# Properties predicted by machine learning for possibly hypothetical materials

ML-HSE06 run on (Mo2H6)(C2O2Mo8) (P-1) finished: estimated band-gap energy = 0.0 eV
ML-HSE06 run on ZnInGaAsPS (Cm) finished: estimated band-gap energy = 1.6 eV
ML-HSE06 run on ScFeAuIn (I-4m2) finished: estimated band-gap energy = 0.0 eV
ML-HSE06 run on Ni6H10YN3O11P2 (C2/c) finished: estimated band-gap energy = 4.2 eV